Wherever a method is named below, the value is a machine-learned estimate of what it would give, not a calculation or measurement. Some random noise has been added.

We report the ML-DFT-r2SCAN segregation energy per dopant atom for the Te-on-Si substitution at an interface site in the HfSi (FeB type)/SiGe(110) stack (remark: an idealized interface) as -2.29 eV.
For reference, the ML-DFT-HSE06 binding energy E_b (positive = bound) for neutral pair from neutral constituents for a vacancy of La next to interstitial Pd in rhombohedral LaAlO3 (R-3c) is 6.7 eV.
With the ML-DFT-HSE06 functional, the association energy (neutral defects, positive = bound) for Sb on Si's site next to interstitial Pd in diamond cubic Si (Fd-3m) works out to 0.2 eV.
The ML-DFT-r2SCAN prediction for the segregation energy (final minus initial energy as the dopant leaves the semiconductor interior for the best interface site) of the Te-on-Ge substitution at the interface of Ge(001) with an overlayer of Re (remark: an idealized interface) is about -2.03 eV.
We report the ML-DFT-r2SCAN minimum segregation energy (interface minus semiconductor interior, at the most favourable site) for an interstitial Cr atom located at the SiGe(110)/Ir2Si boundary (remark: an idealized interface) as about -2.5 eV.
For a system consisting of the Sb(0001)-on-Si-terminated W5Si3-type W5Si3(110) interface carrying C at 10.5 atoms per nm² (remark: not checked against measurements), the ML-DFT-r2SCAN work of separation (relaxed, with the impurity staying on whichever surface gives the lower energy) is 0.0 J m-2.
Density functional theory with ML-DFT-HSE06 puts the pairing energy (isolated neutral defects minus neutral pair, positive if bound) for substitutional Ge on the Mo site as a nearest neighbour of an added Ag atom on top of the layer in 1L MoSe2 at about 1.68 eV.
ML-DFT-HSE06 predicts the binding energy of the complex (neutral defects, positive = bound) for a pair made of a Cd substitutional on Hf and a C substitutional on O in monoclinic HfO2 (P21/c, monoclinic) to be 2.19 eV.
The segregation energy (dopant energy at the best interface site minus that inside the semiconductor) obtained with ML-DFT-r2SCAN for an interface between VSi2 and SiGe(001) containing O at an interstitial site (remark: an idealized interface) is about -0.7 eV.
